Within ML-r²SCAN with HSE06 band edges, Dy on Cu's site in Hf3Mn3Cu6Sb4Se2S12 (P21/c) (remark: further charges may be stable; 4f levels left out) is found to have a transition level above valence band (+1/0) of 1.24 eV.